# A fitted model's guesses for materials that may not exist

- amorphous Al49Si40Zr11 oxide: ML-r2SCAN meta-GGA (remark: a learned potential made the glass) static dielectric constant 7.22
- amorphous SiBaZrOx (Si:Ba:Zr = 78:18:4): ML-r2SCAN meta-GGA (remark: a learned potential made the glass) static dielectric constant 6.49
- amorphous Ge–Sb–Te–Se (2 at.% Ge, 16 at.% Sb, 5 at.% Te and 77 at.% Se): ML-r2SCAN meta-GGA (remark: a learned potential made the glass) static dielectric constant 16.4
- amorphous P0.45Hf0.43Nb0.07La0.05Ox: ML-r2SCAN meta-GGA (remark: a learned potential made the glass) static dielectric constant 10.2
- amorphous Ti39As10Se51: ML-r2SCAN meta-GGA (remark: a learned potential made the glass) static dielectric constant 20.9
- amorphous La0.57Ta0.31Hf0.12Ox: ML-r2SCAN meta-GGA (remark: a learned potential made the glass) static dielectric constant 22.3
- amorphous Y41Si36Fe23 oxynitride with 5% N: ML-r2SCAN meta-GGA (remark: a learned potential made the glass) static dielectric constant 12.4
- amorphous Ag–B–S (17 at.% Ag, 20 at.% B and 63 at.% S): ML-r2SCAN meta-GGA (remark: a learned potential made the glass) static dielectric constant 10.5
- amorphous Co73Ba27 oxide: ML-r2SCAN meta-GGA (remark: a learned potential made the glass) static dielectric constant 13.3
- amorphous Al37Hf27Y20La16 oxide: ML-r2SCAN meta-GGA (remark: a learned potential made the glass) static dielectric constant 16.4
- amorphous Zn0.6Ga0.25B0.15Ox: ML-r2SCAN meta-GGA (remark: a learned potential made the glass) static dielectric constant 11.0
- amorphous Zr54B24Si22 oxynitride with 21% N: ML-r2SCAN meta-GGA (remark: a learned potential made the glass) static dielectric constant 15.0
- amorphous Hf0.44B0.29Zn0.27Ox: ML-r2SCAN meta-GGA (remark: a learned potential made the glass) static dielectric constant 13.4
- amorphous PbAlOx (Pb:Al = 88:12): ML-r2SCAN meta-GGA (remark: a learned potential made the glass) static dielectric constant 18.4
- amorphous Ni82Al12W6 oxide: ML-r2SCAN meta-GGA (remark: a learned potential made the glass) static dielectric constant 12.0
- amorphous Ga54Ti46 oxide: ML-r2SCAN meta-GGA (remark: a learned potential made the glass) static dielectric constant 17.8
- amorphous Ta–Se–S (40 at.% Ta, 48 at.% Se and 12 at.% S): ML-r2SCAN meta-GGA (remark: a learned potential made the glass) static dielectric constant 17.1
- amorphous As59Bi23Te12Se6: ML-r2SCAN meta-GGA (remark: a learned potential made the glass) static dielectric constant 27.5
- amorphous Ti9S78Te13: ML-r2SCAN meta-GGA (remark: a learned potential made the glass) static dielectric constant 10.3
- amorphous Si–As–Sb–Se (15 at.% Si, 34 at.% As, 15 at.% Sb and 36 at.% Se): ML-r2SCAN meta-GGA (remark: a learned potential made the glass) static dielectric constant 12.8
- amorphous niobium zirconium oxynitride (Nb0.72Zr0.28O2.023N0.225): ML-r2SCAN meta-GGA (remark: a learned potential made the glass) static dielectric constant 25.7
- amorphous Sn–Ge–Te (34 at.% Sn, 20 at.% Ge and 46 at.% Te): ML-r2SCAN meta-GGA (remark: a learned potential made the glass) static dielectric constant 40.4
- amorphous indium zinc tin oxide (In0.48Zn0.31Sn0.21O1.45): ML-r2SCAN meta-GGA (remark: a learned potential made the glass) static dielectric constant 15.4
- amorphous Ge–Te–Se (28 at.% Ge, 27 at.% Te and 45 at.% Se): ML-r2SCAN meta-GGA (remark: a learned potential made the glass) static dielectric constant 12.3